Crystal; Space group; Theory; Remark; Result
orthorhombic gallium iron silicide (GaFe4Si2); No. 58; ML-DFT (r2SCAN); probably metallic, and in good metals electrons carry most of the heat; minimum lattice thermal conductivity 1.4 W/(m K)
Mg10GaCoMoO8; P21/c; ML-r2SCAN+U; -; electron density of states mass 2.6 m_e